ZnO0.9F0.1 has an ML-estimated band gap of 3.14 eV.
Lu(InTe2)3 has an ML-estimated band gap of 0.69 eV.
Y4GaBiS9 (Aea2) has an ML-estimated band gap of 2.30 eV.
Li0.2InAu0.8S2 has an ML-estimated band gap of 2.35 eV.